Rough figures, taken from calculations and perturbed at random

α-quartz SiO2 in P3221, C on the O sublattice in the first coordination shell of F occupying one O site by approximate HSE06 (remark: the host may rearrange around C_O–F_O(+3); C_O–F_O(+3) may not be converged) => binding energy (positive if they attract) (C_O(+2) + F_O(+1) → C_O–F_O(+3)) -1.21 eV
wurtzite AlN, calcium replacing an aluminum atom paired with germanium on the aluminum site by approximate HSE06 => binding energy (positive if they attract) (between neutral defects) 4.78 eV
monoclinic ZrO2, Ga_Zr-V_O pair by approximate HSE06 => binding energy in the neutral charge state 4.23 eV
HfO2 in Pca21, Ti replacing a Hf atom paired with the O vacancy by approximate HSE06 => binding energy for E_F pinned at the conduction band's bottom -0.51 eV
hexagonal GaN, Cd replacing a Ga atom paired with a Si_Ga substitution by approximate HSE06 => Fermi-level-dependent binding energy at the conduction band's bottom 0.48 eV
silicon, nearest-neighbour configuration of Zn substituting for Si and the Al-on-Si substitution by approximate HSE06 => binding energy (positive if they attract) (between neutral defects) 1.33 eV
monoclinic Ga2O3, Hf_Ga-V_O complex by approximate HSE06 => binding energy when E_F lies at the conduction band's bottom -0.36 eV
θ-Al2O3, 1NN complex of a single Mg atom replacing Al with a single Ga atom replacing Al by approximate HSE06 => energy lowering upon pairing, Ga_Al(0) + Mg_Al(+1) → Ga_Al–Mg_Al(+1) -0.37 eV
h-BN in P63/mmc, boron atom occupying a nitrogen site paired with a beryllium atom occupying a boron site by approximate HSE06 => complex binding energy for total charge -2 -0.86 eV
InGaZnO4 in P2/m, V_Zn vacancy next to interstitial hydrogen, an ordered alloy by approximate HSE06 (remark: the host may rearrange around v_Zn–H_i(+1); the host may rearrange around v_Zn(0)) => reaction energy gain for v_Zn(0) + H_i(+1) → v_Zn–H_i(+1) 1.49 eV